# A fitted model's guesses for possibly hypothetical materials

tetragonal Ni5Pd in I4122; ML-DFT-r2SCAN; plasma frequency: 6.04 eV
orthorhombic CaAcMo2W2 in Pbam; ML-r2SCAN, quasi-harmonic to first order; mean linear thermal expansion at 300 K by r2SCAN: 7.9 10⁻⁶/K
triclinic ordered Y2ScAg3Te1.5Se4.5 in P-1, tellurium vacancy (V_Te), at the defect's most favorable μ limit; ML-r2SCAN+rVV10 with HSE06 band edges (remark: further charges may be stable); formation energy with Fermi level in mid gap: 2.21 eV
orthorhombic CaZn2Pt3O9 in Pmmn; ML-r2SCAN+U; estimated band gap: 1.39 eV
orthorhombic InSe2As in C222, (061) face; ML-r2SCAN+rVV10; ionization energy: 5.46 eV
monoclinic Rh2SiAs in P21/c; ML-DFT-r2SCAN; bulk modulus: 187 GPa
cubic ordered ZnTe0.75Se0.25 in P-43m, hydrogen interstitial defect (H_i); an ML model of the study of a defect (r2SCAN+rVV10, against HSE06's band edges) (remark: further charges may be stable); defect's formation energy in mid-gap, under the growth that favours it: 2.13 eV
orthorhombic elemental phosphorus (P) in Cmce, rhodium dissolved at low concentration; ML-r2SCAN+rVV10; heat of solution from its element: 0.17 eV
monoclinic CaCrSi2O6 in C2/c; ML-r2SCAN+U; mean electron mass: 6.0 m_e
amorphous Hf65Al27Sr8 oxynitride with 9% N; ML-r2SCAN with HSE06's shift (remark: a learned potential made the glass; this method failed a lab check); estimated Tauc gap: 4.59 eV
rhombohedral PtSi64 in R-3m, hydrogen interstitial defect (H_i); an ML model of the study of a defect (r2SCAN, against HSE06's band edges) (remark: further charges may be stable); defect's formation energy in mid-gap, under the growth that favours it: 1.52 eV
cubic Ca2AuSb in Fm-3m, iron at the antimony position (Fe_Sb); ML-r2SCAN+rVV10 with HSE06 band edges (remark: further charges may be stable); transition level above valence band (0/-1): 0.02 eV
SrIrO4 in C2/c; ML-DFT-r2SCAN; shear modulus: 33.5 GPa
monoclinic SrZn2TiNbN5 in Cc; ML-DFT-HSE06; electronic permittivity: 5.84
monoclinic ScAlTeS in P21/c, bromine at the sulfur position (Br_S); ML-DFT-HSE06 (remark: further charges may be stable); transition level above valence band (0/-1): 0.67 eV
Pb(001) on MgSiN2(010) (β-NaFeO2 structure); ML-r2SCAN+rVV10 (remark: this method failed a lab check); work of separation: 0.61 J/m²